Provenance: each value below was estimated by a machine-learned model emulating the named method, and none was calculated or measured. Some random noise has been added.

Applied to one Al atom in place of a host Si atom at the interface that Si (111) forms with ScSi (remark: an idealized interface), ML-predicted DFT-r2SCAN gives the interfacial segregation energy as about -0.7 eV.
The ML-predicted DFT-HSE06 binding energy (positive if they attract) (between neutral defects) for H on S's site next to interstitial Cr in 2H-MoS2 (P63/mmc) is 0.94 eV.
For the relaxed work of separation (cost per unit area of detaching the film, with the impurity on the more favourable face) for Al (001) on Ti-terminated TiB₂ (0001) (aluminium diboride type) with 4.2 H atoms per square nanometre trapped beneath the film (remark: not checked against measurements), the ML-predicted DFT-r2SCAN value is about 2.9 J/m2.
The complex binding energy for neutral defects (positive means attraction) obtained with ML-predicted DFT-HSE06 for a Ca-for-Ga substitution paired with a Fe interstitial defect in GaN is 3.11 eV.
What does ML-predicted DFT-r2SCAN give for the work of separation (relaxed, with the impurity staying on whichever surface gives the lower energy) of an interface holding Cl at an areal density of 3.9 nm^-2 between Sn (100) and VC (001) (rock salt type) (remark: not checked against measurements)? 0.08 J/m2.
Checked the ML-predicted DFT-HSE06 binding energy of the complex (neutral defects, energy released on pairing) for a vacancy of Zr next to interstitial Pt in monoclinic ZrO2 (P21/c) and got about 8.9 eV.
If ML-predicted DFT-HSE06 is used for the $\mathrm{Zn_{Ge}}$-$\mathrm{Se_{Ge}}$ complex in diamond-cubic Ge (Fd-3m), the resulting binding energy of the complex (positive means attraction) for neutral pair from neutral constituents is 1.9 eV.
ML-predicted DFT-HSE06 puts the binding energy (> 0 is attractive) for neutral defects for a Cr-on-Si substitution next to an Ag-on-Si substitution in zinc-blende SiGe (chemically ordered alloy) at about 0.44 eV.
When one Nb atom in an interstitial position at the interface between ZrVSi and Si (110) (remark: an idealized interface) is treated with ML-predicted DFT-r2SCAN, the segregation energy (dopant energy at the best interface site minus that inside the semiconductor) is -1.6 eV.
Using ML-predicted r²SCAN+rVV10, we find that the relaxed work of adhesion for an interface holding 7.1 atoms of H per square nanometre between Pd (001) and RuO₂ (110) (rutile type) (remark: this method has passed no lab check, and failed one on pairs that react) is 1.8 J/m2.
For substitutional Sb at an interface site in the ZrMo₂ (relaxed from COD 1522745)/Si (110) stack (remark: an idealized interface), we find the ML-predicted DFT-r2SCAN best-site segregation energy (interface minus semiconductor interior) to be -1.4 eV.
System: the gold-palladium pair (Au_Al–Pd_i) in zinc-blende AlAs (F-43m, no. 216); functional: ML-predicted DFT-HSE06; E_b (isolated defects minus complex) for neutral defects: 1.89 eV.
With ML-predicted r²SCAN+rVV10, the relaxed work of adhesion for Na (110) on TiSi₂ (001) (C54 structure) with O at a dose of 7.1e14 cm^-2 trapped beneath the film (remark: this method has passed no lab check, and failed one on pairs that react) is 1.5 J/m2.
The ML-predicted DFT-HSE06 prediction for the binding energy (neutral pair from neutral constituents, energy released on pairing) of Sc incorporated on the Sn sublattice next to Ru incorporated on the Sn sublattice (Sc_Sn–Ru_Sn) in rutile tin(IV) oxide (P42/mnm, no. 136) is 0.47 eV.
